# Learned estimates of DFT results for materials that may not exist

ML-r²SCAN with HSE06 band edges run on NaGeBO4 (I-4), Ge vacancy, in the growth that favours it most (remark: further charges may be stable) finished: E_form (EF at midgap) = 5.7 eV
ML-r²SCAN with HSE06 band edges run on Th3PuO8 (R-3m), O on Th's site, in the growth that favours it most (remark: further charges may be stable) finished: E_form (EF at midgap) = 5.0 eV
ML-r²SCAN with HSE06 band edges run on CaCu4S3 (Cmcm), Cu vacancy, at the chemical potential limit most favorable to the defect (remark: further charges may be stable) finished: E_form (EF at midgap) = -0.2 eV
ML-r²SCAN with HSE06 band edges run on Ga4SnS7 (Pc), substitutional N on the S site, at the chemical potential limit most favorable to the defect (remark: further charges may be stable) finished: E_form (EF at midgap) = 1.4 eV
ML-r²SCAN+rVV10 with HSE06 band edges run on Sc2Se3 (R-3), substitutional N on the Se site, at the chemical potential limit most favorable to the defect (remark: further charges may be stable) finished: E_form (EF at midgap) = 1.2 eV
an ML model of the study of a defect (r²SCAN+rVV10, against HSE06's band edges) run on Cs4Mg3Cd3Te8 (I222), substitutional Na on the Mg site (remark: further charges may be stable) finished: defect formation energy (DFE) with EF at the center of the band gap, under defect-favoring growth conditions = 0.0 eV
ML-r²SCAN with HSE06 band edges run on Ba3MnU2S9 (P-3m1), Ba vacancy, in the growth that favours it most (remark: further charges may be stable) finished: E_form (EF at midgap) = 1.1 eV
ML-r²SCAN+rVV10 with HSE06 band edges run on In2AsP (I-42d), substitutional La on the In site, at the chemical potential limit most favorable to the defect (remark: further charges may be stable) finished: E_form (EF at midgap) = 2.0 eV
ML-r²SCAN with HSE06 band edges run on AlSb7(PO4)8 (Cm), Sb vacancy, at the chemical potential limit most favorable to the defect (remark: further charges may be stable) finished: E_form (EF at midgap) = 1.1 eV
ML-r²SCAN with HSE06 band edges run on Au3NbS4 (P-43m), substitutional W on the Nb site, at the chemical potential limit most favorable to the defect (remark: further charges may be stable) finished: E_form (EF at midgap) = 1.6 eV
ML-r²SCAN with HSE06 band edges run on monoclinic Ba2TiO4, substitutional La on the Ba site, at the chemical potential limit most favorable to the defect (remark: further charges may be stable) finished: E_form (EF at midgap) = -1.2 eV
ML-r²SCAN with HSE06 band edges run on CaAgScSe3 (P21/m), Ca vacancy, at the chemical potential limit most favorable to the defect (remark: further charges may be stable) finished: E_form (EF at midgap) = -0.1 eV
ML-r²SCAN with HSE06 band edges run on trigonal K2GeF6, substitutional O on the F site, at the chemical potential limit most favorable to the defect (remark: further charges may be stable) finished: E_form (EF at midgap) = 1.8 eV
ML-r²SCAN with HSE06 band edges run on MgAs4 (P41212), substitutional Te on the As site, at the chemical potential limit most favorable to the defect (remark: further charges may be stable) finished: E_form (EF at midgap) = 1.0 eV
ML-r²SCAN+rVV10 with HSE06 band edges run on CdLa2TeSe3 (P1), La vacancy, at the chemical potential limit most favorable to the defect (remark: further charges may be stable) finished: E_form (EF at midgap) = 1.9 eV
an ML model of the study of a defect (r²SCAN+rVV10, against HSE06's band edges) run on PtO2 (P-3m1), substitutional Sb on the Pt site (remark: further charges may be stable) finished: defect formation energy (DFE) with EF at the center of the band gap, under defect-favoring growth conditions = 0.6 eV